Machine-learning estimates, not calculations

[ML-estimated HSE06] monoclinic HfO2, nearest-neighbor pair of manganese substituting for hafnium and a lanthanum atom occupying a hafnium site (remark: shallow levels aren't counted): +1/0 ionization level above the VBM = 0.79 eV
[ML-predicted HSE06] α-Al2O3 (R-3c), complex of Sn replacing an Al atom and a Ti atom occupying an Al site (remark: shallow levels aren't counted): transition level for -1/-2 relative to the VBM = 6.77 eV